Output of a DFT surrogate for materials that may not exist (not calculations)

ML-r²SCAN run on NiIr₆Ga (space group C2/m, #12) finished: log moment slope with log volume = 3.83
ML-r²SCAN run on Mn₆Ge₂Si (space group P6̄2m, #189) finished: log moment slope with log volume = 0.68
ML-r²SCAN run on NaFeNbS₃ (space group P2₁/m, #11) finished: log moment slope with log volume = 0.39
ML-r²SCAN run on Y₆FeCo₃Si₂C₈ (space group Amm2, #38) finished: log moment slope with log volume = 1.75
ML-r²SCAN run on TaNbMnMo (space group F4̄3m, #216) finished: log moment slope with log volume = 6.63
ML-r2SCAN+U run on La₂MnTiO₆ (space group P2₁/c, #14) finished: log moment slope with log volume = 0.07
ML-r²SCAN run on Mn8CoSb8Rh7 (space group F-43m) finished: log moment slope with log volume = 0.52
ML-r²SCAN run on CaMnB₄ (space group Cmmm, #65) finished: log moment slope with log volume = 2.36
ML-r2SCAN+rVV10 run on MnWSe₄ (space group P2/m, #10) finished: log moment slope with log volume = 0.37
ML-r2SCAN+U run on CsVAs₂O₇ (space group P2₁/c, #14) finished: log moment slope with log volume = 0.06
ML-r²SCAN run on Mg₂Zr₄ScCu₄Ni (space group P4/mmm, #123) finished: log moment slope with log volume = 1.59
ML-r²SCAN run on Sr₄Ta₃VO₁₂ (space group P4/mnc, #128) finished: log moment slope with log volume = 0.51
ML-r²SCAN run on Cs₂NaMn(CBr)₆ (space group P2₁/c, #14) finished: log moment slope with log volume = 0.06
ML-r2SCAN+U run on RbCo(SO₄)F (space group P1̄, #2) finished: log moment slope with log volume = 0.01
ML-r2SCAN+rVV10 run on VPS₄ (space group P1̄, #2) finished: log moment slope with log volume = 0.08
ML-r2SCAN+U run on Ba₂FeAsO₆ (space group Fm3̄m, #225) finished: log moment slope with log volume = 0.09
ML-r²SCAN run on Mn₄Fe₈Ga₃As (space group R3̄m, #166) finished: log moment slope with log volume = 0.93
ML-r²SCAN run on Tb₂In₃Co₅ (space group P4/mnc, #128) (remark: 4f moments left out) finished: log moment slope with log volume = 1.21
ML-r²SCAN run on TiTa₃Mo (space group Cm, #8) finished: log moment slope with log volume = 8.87
ML-r2SCAN+rVV10 run on MnCr₄S₈ (space group R3̄m, #166) finished: log moment slope with log volume = 0.34
ML-r2SCAN+U run on Ba4CoTaO8 (space group Cmmm) finished: log moment slope with log volume = 0.10
ML-r2SCAN+U run on Cr₃Sc₇Te₁₃F (space group F4̄3c, #219) finished: log moment slope with log volume = 0.29
ML-r²SCAN run on V₃Rh (space group Pm3̄n, #223) finished: log moment slope with log volume = 9.37
ML-r²SCAN run on V₂CrAl (space group Fm3̄m, #225) finished: log moment slope with log volume = 2.27
ML-r2SCAN+U run on SrCo₃(CO₃)₄ (space group R3̄, #148) finished: log moment slope with log volume = 0.02
ML-r²SCAN run on Nb₄VAl₃ (space group P4/mmm, #123) finished: log moment slope with log volume = 5.06
ML-r²SCAN run on Zr₆MnGa₂ (space group P6̄2m, #189) finished: log moment slope with log volume = 3.05
ML-r²SCAN run on Y₂Co₄Zn₃P (space group P4mm, #99) finished: log moment slope with log volume = 1.68
ML-r²SCAN run on Yb₃Ti₂Ru₃O₁₀ (space group P4̄m2, #115) finished: log moment slope with log volume = 0.02
ML-r²SCAN run on LaYCu₂Si₂ (space group P4mm, #99) finished: log moment slope with log volume = 0.01
ML-r²SCAN run on Ni₈CoGa₂ (space group C2/m, #12) finished: log moment slope with log volume = 1.01
ML-r²SCAN run on BaCuNiAs₂ (space group I4̄m2, #119) finished: log moment slope with log volume = 2.46